Rough figures, taken from calculations and perturbed at random

[approximate HSE06] monoclinic HfO2 (P21/c), H at an interstitial site and substitutional Sr on the Hf site side by side (remark: the host may rearrange around Sr_Hf–H_i(+1)): ε(+1/-1) referenced to the valence band edge = 0.74 eV
[approximate HSE06] orthorhombic Si2N2O, complex of B replacing a Si atom and P replacing a Si atom (remark: some electrons of B_Si–P_Si(-4) may be the host's own; B_Si–P_Si(-4) may not be converged; the host may rearrange around B_Si–P_Si(-4); some electrons of P_Si(-3) may be the host's own): association energy for B_Si(-1) + P_Si(-3) → B_Si–P_Si(-4) = -1.41 eV
[approximate HSE06] 3C-SiC, substitutional O on the C site with substitutional C on the Si site as its nearest neighbour: energy gain upon C_Si(0) + O_C(+2) → C_Si–O_C(+2) = 1.46 eV
[approximate HSE06] InGaZnO4 (P2/m), nearest-neighbor pair of a Zn atom occupying a Ga site and Zn at a Ga site, an ordered alloy: pair binding energy for a Fermi level at mid-gap = -0.42 eV